Estimates from a network trained on simulations for materials that may not exist (not calculations).

crystal  method  Schottky barrier Φ_n [eV]
Ir(111) on MgWO4(−111) (wolframite structure)  ML-r2SCAN+rVV10 with HSE06 band edges  1.30